Estimates for ideal, clean interfaces

{"formula": "rhombohedral RbDyO2(0001) covered by tetragonal FeNi(100)", "xc": "ML-r2SCAN+rVV10", "remark": "this method failed a lab check: work of separation", "interface separation energy [J/m2]": 0.41}
{"formula": "I4/m Ti4O5(101) on P42/mnm RuO2(110)", "xc": "ML-r2SCAN+rVV10", "interface separation energy [J/m2]": 5.01}